Within ML-DD-RSH-CAM, Zr on Er's site in ErCuS2 [Pnma] (remark: further charges may be stable; 4f levels left out) is found to have a transition level above valence band (0/-1) of 2.9 eV. Germanium-site scandium in Ti₉Hf₆Si₂Ge₃O₄₀ [P2/m] was studied in ML-r2SCAN with HSE06 band edges (remark: further charges may be stable), where its transition level above valence band (0/-1) equals 0.8 eV. Magnesium-site gold in Cd₂Mg₂TeSe₃ [C2] was studied in ML-r2SCAN+rVV10 with HSE06 band edges (remark: further charges may be stable), where its transition level above valence band (0/-1) equals 1.1 eV. Within ML-r2SCAN with HSE06 band edges, barium-site sodium in BaB₂F₈ [C2/m] (remark: further charges may be stable) is found to have a transition level above valence band (0/-1) of 2.8 eV. Barium on the yttrium site in YSrBaSbO₆ [P222] was studied in ML-r2SCAN with HSE06 band edges (remark: further charges may be stable), where its transition level above valence band (0/-1) equals 1.2 eV. Within ML-r2SCAN+rVV10 with HSE06 band edges, hydrogen in an interstitial position in Cu₂SiTe₃ [Cc] (remark: further charges may be stable) is found to have a transition level above valence band (0/-1) of 0.1 eV. Within ML-HSE, indium-site magnesium in In₂SrSe₄ [Fddd] (remark: further charges may be stable) is found to have a transition level above valence band (0/-1) of 0.4 eV. A calcium monovacancy in MoMgCaBaO₆ [R3] was studied in ML-HSE (remark: further charges may be stable), where its transition level above valence band (0/-1) equals 1.2 eV. Within ML-r2SCAN with HSE06 band edges, oxygen-site nitrogen in Li₄GeO₄ [P1̄] (remark: further charges may be stable) is found to have a transition level above valence band (0/-1) of 3.2 eV. A selenium monovacancy in Al₂Ag₂SeS₃ [C2] was studied in ML-r2SCAN with HSE06 band edges (remark: further charges may be stable), where its transition level above valence band (0/-1) equals 2.4 eV. Bismuth-site lead in BiI₃ [R3̄] was studied in ML-HSE (remark: further charges may be stable), where its transition level above valence band (0/-1) equals 0.6 eV. Within ML-r2SCAN with HSE06 band edges, arsenic on the sulfur site in MnGeAsS [R3m] (remark: further charges may be stable) is found to have a transition level above valence band (0/-1) of 0.2 eV. Within ML-DD-RSH-CAM, boron-site silicon in InBO₃ [R3̄c] (remark: further charges may be stable) is found to have a transition level above valence band (0/-1) of 6.2 eV. Within ML-r2SCAN with HSE06 band edges, arsenic-site carbon in MgSiAs₂ [I4̄2d] (remark: further charges may be stable) is found to have a transition level above valence band (0/-1) of 0.1 eV. Within ML-HSE, cadmium-site lithium in ZnCdTe₂ [Cm] (remark: further charges may be stable) is found to have a transition level above valence band (0/-1) of 0.0 eV. A zinc monovacancy in ZnRhKH₆ [P312] was studied in ML-HSE (remark: further charges may be stable), where its transition level above valence band (0/-1) equals 1.7 eV. Within ML-r2SCAN with HSE06 band edges, nitrogen-site carbon in GaSr₂GeN [P2₁/m] (remark: further charges may be stable) is found to have a transition level above valence band (0/-1) of 0.2 eV. Within ML-r2SCAN+rVV10 with HSE06 band edges, indium-site tin in InBa₃Se₄Br [I4/mcm] (remark: further charges may be stable) is found to have a transition level above valence band (0/-1) of 2.3 eV. Strontium-site lanthanum in SrKF₃ [Pnma] was studied in ML-r2SCAN with HSE06 band edges (remark: further charges may be stable), where its transition level above valence band (0/-1) equals 8.5 eV. Phosphorus-site boron in BaP₁₀ [Cmc2₁] was studied in ML-DD-RSH-CAM (remark: further charges may be stable), where its transition level above valence band (0/-1) equals 1.1 eV. C on P's site in CdP2 [I4/m] was studied in ML-DD-RSH-CAM (remark: further charges may be stable), where its transition level above valence band (0/-1) equals 0.6 eV. Within ML-r2SCAN+rVV10 with HSE06 band edges, sulfur-site fluorine in Be₃MgS₄ [P4̄3m] (remark: further charges may be stable) is found to have a transition level above valence band (0/-1) of 3.8 eV. Within ML-r2SCAN+rVV10 with HSE06 band edges, arsenic on the tellurium site in BiZnAsTe [R3m] (remark: further charges may be stable) is found to have a transition level above valence band (0/-1) of 0.0 eV. Within ML-r2SCAN with HSE06 band edges, nitrogen-site carbon in Ge₂ON₂ [Cmc2₁] (remark: further charges may be stable) is found to have a transition level above valence band (0/-1) of 2.6 eV.